Neural-network predictions for known or invented materials (not calculations).

Q: What does ML-DFT-r2SCAN give for rhombohedral MgGaZrN$_{3}$ (space group R3m, No. 160)?
A: The hole effective mass m$_{h}$* is 1.14 m_e.

Q: What does ML-DFT-r2SCAN give for LiLuMo2Se8 (space group P3m1)?
A: The hole effective mass m$_{h}$* is 1.16 m_e.

Task: estimate the ML-r2SCAN+U result for Tl3Cd2CoF9 (space group P-3m1).
Answer: hole effective mass m$_{h}$* 8.4 m_e

Q: What does ML-r2SCAN+rVV10 give for orthorhombic FrNa$_{2}$Bi (space group Pmmn, No. 59)?
A: The hole effective mass m$_{h}$* is 0.79 m_e.

Q: What does ML-DFT-r2SCAN give for tetragonal MgPdTeO$_{6}$ (space group P4$_{2}$nm, No. 102)?
A: The hole effective mass m$_{h}$* is 3.5 m_e.

Task: estimate the ML-r2SCAN+rVV10 result for trigonal H$_{7}$WCSN (space group P-31c, No. 163).
Answer: hole effective mass m$_{h}$* 2.67 m_e

Task: estimate the ML-r2SCAN+U result for monoclinic GaVSe$_{2}$O$_{8}$ (space group P2$_{1}$/c, No. 14).
Answer: hole effective mass m$_{h}$* 5.8 m_e

Q: What does ML-r2SCAN+rVV10 give for orthorhombic GeSe (germanium selenide) (space group Pnma, No. 62)?
A: The hole effective mass m$_{h}$* is 0.61 m_e.

Task: estimate the ML-DFT-r2SCAN result for orthorhombic SrY$_{2}$S$_{4}$ (space group Cmcm, No. 63).
Answer: hole effective mass m$_{h}$* 1.16 m_e

Q: What does ML-r2SCAN+U give for hexagonal Li$_{2}$MnF$_{6}$ (lithium hexafluoromanganate(IV)) (space group P6$_{3}$mc, No. 186)?
A: The hole effective mass m$_{h}$* is 11.2 m_e.

Task: estimate the ML-r2SCAN+rVV10 result for rhombohedral Ba$_{4}$CaO$_{5}$ (space group R-3m, No. 166).
Answer: hole effective mass m$_{h}$* 1.50 m_e

Task: estimate the ML-DFT-r2SCAN result for rhombohedral Y$_{6}$SeO$_{12}$ (space group R-3, No. 148).
Answer: hole effective mass m$_{h}$* 4.7 m_e